These calculated values have been blurred a little, so none is exact

A pair made of Al-site Mg and Al-site Ti (MgAl–TiAl) in corundum (aluminium oxide) was studied in approximate HSE06, where its Eb (> 0 is attractive) for neutral defects equals 3.58 eV. A pair made of O-site N and Hf-site Si (NO–SiHf) in HfZrO4 (hafnium zirconate) (Pc, no. 7) (an ordered alloy) was studied in approximate HSE06, where its Eb (> 0 is attractive) for N_O⁻ + Si_Hf⁰ → (N_O-Si_Hf)⁻ equals 0.19 eV.